Estimates for ideal, clean interfaces

a film of orthorhombic SiSe2(010) on fluorite ThO2(110) was studied in surrogate r²SCAN+rVV10, where its work per unit area to separate the interface into two free surfaces equals 0.43 J/m2.
Within surrogate r²SCAN+rVV10, a film of trigonal Li2CeN2(0001) on hexagonal MoTe2(0001) is found to have a work per unit area to separate the interface into two free surfaces of 0.47 J/m2.
a film of cubic Mo3Ga(110) on perovskite LaLuO3(001) was studied in surrogate r²SCAN+rVV10 (remark: this method failed a lab check: work of separation), where its work per unit area to separate the interface into two free surfaces equals 2.08 J/m2.
C2/m ZnV2O6(001) on I4/mmm Bi2O2Se(103) was studied in surrogate r²SCAN+rVV10, where its work per unit area to separate the interface into two free surfaces equals 0.66 J/m2.
a film of cubic SrTl(100) on bcc W(100) was studied in surrogate r²SCAN+rVV10, where its work per unit area to separate the interface into two free surfaces equals 2.72 J/m2.
Within surrogate r²SCAN+rVV10, Ag(001) on rock salt-type LiCl(110) (remark: this method failed a lab check: a work of adhesion's change between two substrates) is found to have a reversible work per unit area to separate the interface into two free surfaces of 0.46 J/m2.
Within surrogate r²SCAN+rVV10, Im-3m Cr(110) on Fm-3m Ag(100) is found to have a work per unit area to separate the interface into two free surfaces of 2.85 J/m2.
Pm-3m VRh3(111) on R-3m Th3N4(0001) was studied in surrogate r²SCAN+rVV10 (remark: this method failed a lab check: work of separation), where its work per unit area to separate the interface into two free surfaces equals 2.24 J/m2.
Within surrogate r²SCAN+rVV10, a film of cubic YbHg(110) on orthorhombic CaAg(010) is found to have a work per unit area to separate the interface into two free surfaces of 1.32 J/m2.
Within surrogate r²SCAN+rVV10, a film of α-MoB(001) on cubic YZn(100) is found to have a work per unit area to separate the interface into two free surfaces of 3.46 J/m2.
a film of hexagonal Ti2InN(0001) on c-BN(100) was studied in surrogate r²SCAN+rVV10 (remark: this method failed a lab check: work of separation), where its work per unit area to separate the interface into two free surfaces equals 5.47 J/m2.
Within surrogate r²SCAN+rVV10, a film of bcc Nb(111) on cubic Si(110) (remark: this method failed a lab check: work of separation) is found to have a work per unit area to separate the interface into two free surfaces of 4.35 J/m2.
a film of cementite-type Cr3C(010) on tetragonal Ca4As2O(101) was studied in surrogate r²SCAN+rVV10 (remark: this method failed a lab check: work of separation), where its work per unit area to separate the interface into two free surfaces equals 2.32 J/m2.
Within surrogate r²SCAN+rVV10, a film of rhombohedral NaLuS2(10-14) on orthorhombic KO(110) is found to have a work per unit area to separate the interface into two free surfaces of 0.79 J/m2.
a film of rhombohedral Zr3O(0001) on L12 HfIr3(110) was studied in surrogate r²SCAN+rVV10, where its work per unit area to separate the interface into two free surfaces equals 6.29 J/m2.
F-43m ZnTe(111)A on P63/mmc MoSe2(0001) was studied in surrogate r²SCAN+rVV10, where its work per unit area to separate the interface into two free surfaces equals 0.26 J/m2.
Within surrogate r²SCAN+rVV10, a film of hexagonal LaCu2(10-11) on orthorhombic Cu3Sn(001) is found to have a work per unit area to separate the interface into two free surfaces of 2.21 J/m2.
R-3c Ti2O3(01-12) on P4/nmm Ta2Se(001) was studied in surrogate r²SCAN+rVV10, where its work per unit area to separate the interface into two free surfaces equals 0.61 J/m2.
Within surrogate r²SCAN+rVV10, a film of tetragonal TiAl3(112) on tetragonal MoO2(100) is found to have a work per unit area to separate the interface into two free surfaces of 2.68 J/m2.
Pm-3n V3Ge(111) on Pm-3m MgAg(100) was studied in surrogate r²SCAN+rVV10, where its work per unit area to separate the interface into two free surfaces equals 2.57 J/m2.
Within surrogate r²SCAN+rVV10, Pt(001) on Ca-terminated orthorhombic perovskite-type CaZrO3(010) (remark: this method failed a lab check: a work of adhesion's change between two substrates) is found to have a reversible work per unit area to separate the interface into two free surfaces of 1.62 J/m2.
a film of hexagonal Pt2B(10-10) on rhombohedral CaPtF6(01-12) was studied in surrogate r²SCAN+rVV10 (remark: this method failed a lab check: work of separation), where its work per unit area to separate the interface into two free surfaces equals 0.86 J/m2.
a film of cubic AuZn(100) on tetragonal HfH2(112) was studied in surrogate r²SCAN+rVV10, where its work per unit area to separate the interface into two free surfaces equals 2.57 J/m2.
Fd-3m ZrMo2(111) on P42/mnm MgTa2O6(101) was studied in surrogate r²SCAN+rVV10 (remark: this method failed a lab check: work of separation), where its work per unit area to separate the interface into two free surfaces equals 2.27 J/m2.
Within surrogate r²SCAN+rVV10, a film of hexagonal Sr(0001) on monoclinic SrBi2O4(100) (remark: this method failed a lab check: work of separation) is found to have a work per unit area to separate the interface into two free surfaces of 0.49 J/m2.
Within surrogate r²SCAN+rVV10, a film of cubic InSb(111)B on trigonal CaMg2Bi2(0001) is found to have a work per unit area to separate the interface into two free surfaces of 0.97 J/m2.
a film of orthorhombic TcP3(100) on antiperovskite K3OI(100) was studied in surrogate r²SCAN+rVV10, where its work per unit area to separate the interface into two free surfaces equals 0.74 J/m2.
Within surrogate r²SCAN+rVV10, a film of C15 YRh2(111) on tetragonal CuAu(110) is found to have a work per unit area to separate the interface into two free surfaces of 3.31 J/m2.
a film of orthorhombic Pt3Ge2(101) on tetragonal SrWO4(112) was studied in surrogate r²SCAN+rVV10 (remark: this method failed a lab check: work of separation), where its work per unit area to separate the interface into two free surfaces equals 0.63 J/m2.
Within surrogate r²SCAN+rVV10, a film of trigonal Rb2PtC2(10-10) on hexagonal ZnO(10-10) is found to have a work per unit area to separate the interface into two free surfaces of 0.54 J/m2.
a film of tetragonal Mn2Au(110) on bcc Nb(100) was studied in surrogate r²SCAN+rVV10, where its work per unit area to separate the interface into two free surfaces equals 3.22 J/m2.
Within surrogate r²SCAN+rVV10, a film of cubic LaSb(100) on vacancy-ordered double perovskite Cs2ZrCl6(100) (remark: this method failed a lab check: work of separation) is found to have a work per unit area to separate the interface into two free surfaces of 0.15 J/m2.